Estimated by a model fitted to DFT

bulk 2H-WSe2, diffusion of interstitial Ba, q=+2 by ML-estimated r2SCAN meta-GGA → migration barrier 1.68 eV
C [Fd-3m], Se migration by the interstitial mechanism, diamond-cubic, charge +1 by estimated HSE06 hybrid DFT → migration barrier 4.17 eV
polar orthorhombic HfO2, diffusion of interstitial In, q=+1 by estimated r2SCAN meta-GGA → migration barrier 1.63 eV
corundum Al2O3, diffusion of the Br_{O}-V_{O} complex, q=-1 by ML-HSE06 hybrid DFT → migration barrier 5.1 eV